ML-r2SCAN+U+rVV10 shifted to the HSE06 gap gives Pb2Mn2CrO9 (P-1) a photon energy at which the direct absorption coefficient reaches 1 μm⁻¹ of 2.89 eV.

ML-r2SCAN+U shifted to the HSE06 gap predicts that ZnIn2CrF6 (I4/mmm) has a photon energy at which the direct absorption coefficient reaches 1 μm⁻¹ of 3.08 eV.

ML-r2SCAN+rVV10 shifted to the HSE06 gap gives C10H12B4O3 (P21) a photon energy at which the direct absorption coefficient reaches 1 μm⁻¹ of 4.16 eV.

ML-r2SCAN+U+rVV10 shifted to the HSE06 gap gives CrN2O5 (C2/c) a photon energy at which the direct absorption coefficient reaches 1 μm⁻¹ of 2.75 eV.

ML-r2SCAN shifted to the HSE06 gap gives Au10MgTi7O30 (P3) a photon energy at which the direct absorption coefficient reaches 1 μm⁻¹ of 2.88 eV.

ML-r2SCAN shifted to the HSE06 gap + spin-orbit coupling gives AcBiOSe2 (P1) a photon energy at which the direct absorption coefficient reaches 1 μm⁻¹ of 1.14 eV.

ML-r2SCAN+rVV10 shifted to the HSE06 gap gives CsRbVSe3 (C2/m) a photon energy at which the direct absorption coefficient reaches 1 μm⁻¹ of 2.12 eV.

ML-r2SCAN shifted to the HSE06 gap predicts that Li3Ca2AuS6 (Pmn21) has a photon energy at which the direct absorption coefficient reaches 1 μm⁻¹ of 2.19 eV.